Values estimated by a neural network for real and hypothetical materials (not calculations).

Formula, Symmetry, Case, Method, VBM depth below vacuum [eV]
NH4Na5Mg4Sn5S17, I-4m2, "(100) surface, from the bulk band edges", ML-hybrid DFT (HSE06), 6.2
(100) RbYThCuSe4 surface, No. 4, from the bulk band edges, ML-r2SCAN+rVV10, 3.5
(100) ordered Ga0.875Al0.125P surface, No. 216, from the bulk band edges, ML-hybrid DFT (HSE06), 5.4
(010) Cd5BaSe6 surface, No. 12, from the bulk band edges, ML-hybrid DFT (HSE06), 5.3